Approximate values from a learned model for possibly hypothetical materials

We ran ML-r²SCAN+rVV10 on Fmmm Rb2P3(011) with a Pa-3 PdAs2(100) overlayer (remark: this method failed a lab check) and found that its ideal work of separation is 0.57 J/m2. We ran ML-r²SCAN+rVV10 on P-4m2 HgCdTe2(112) [zincblende (110)] with a Fm-3m Ag(111) overlayer (remark: this method failed a lab check) and found that its ideal work of separation is 1.00 J/m2. When In3MgRhSb2 (space group P-4m2) is calculated with ML-r²SCAN, the bulk resistivity at room temperature is 53 uOhm cm. When BaSrCuGe (space group R3m) is calculated with ML-r²SCAN, the incompressibility is 20.8 GPa. We ran ML-r²SCAN on Cu3Ni4O12 (space group Im-3) and found that its plasma frequency ω_p is 2.50 eV. We ran ML-r²SCAN+rVV10 on Sb30Si37Te33 glass (remark: a learned potential made the glass) and found that its formation energy relative to the pure elements is 0.10 eV per atom. We ran ML-r²SCAN+rVV10 on BaMgP2Sr (space group Cmc21) and found that its formation enthalpy is -1.26 eV per atom. When MgSiF6 (space group Fm-3m) is calculated with ML-HSE06, the estimated E_gap is 10.07 eV. We ran ML-r²SCAN on Pb3S9TiZr2 (space group P3m1) (remark: without LO-TO splitting) and found that its maximum zone-center phonon frequency (no LO-TO splitting) is 365 1/cm. We ran ML-r²SCAN on Si0.65Ti0.18Sc0.17OxNy glass (N/(N+O) = 0.23) (remark: a learned potential made the glass) and found that its energy of formation (E_form) is -2.58 eV per atom. When LaNi10P2Y (space group P4/mmm) is calculated with ML-r²SCAN, the incompressibility is 158 GPa. When interstitial Li in TiGe2N4 (space group P63/mmc) is calculated with ML-DD-RSH-CAM (remark: further charges may be stable), the (+/0) charge transition level above the VBM is 2.38 eV.